Formula; Symmetry; Method; Pressure coefficient of the band gap dE_g/dP [meV/GPa]
C12H14P2LaO4; No. 15; ML-r2SCAN+rVV10; -70
MgBaSn3O8; C2/m; ML-r2SCAN+U; 49